Estimates, from a fitted model

Columns: ML-estimated bulk modulus [gigapascals]; ML-estimated enthalpy of formation ΔH_f [eV/atom]
Ag1 Fe1 O4 Te1, 66 -1.16
As2 Ge1 S4, 14.1 -0.24
Ag2 Cs2 Ge1 Te4, 16.5 -0.57
Fe1 Ge2 Yb1, 96 -0.50
Au2 Ba1 F12 Hf1, 21.9 -2.51
NdFeAsO0.86F0.14, 97 -1.94
Co1 Nb1 O6 Te1, 124 -1.86
CaBr [P42/ncm], 27.3 -1.88
Cd3 Ga8 Se15, 42.2 -0.75
P2 Rh2 Yb1, 165 -1.10
Mo3 Pd7 [Cmce, orthorhombic], 225 -0.09
Na0.3K0.7I [Fm-3m, cubic], 13.3 -1.63
Al1 H2, 22.4 0.00
B2 Ga1 Mn2, 129 -0.35
Au1 Fe1 Sb1, 99 -0.04
TbGd3As4, 80 -1.63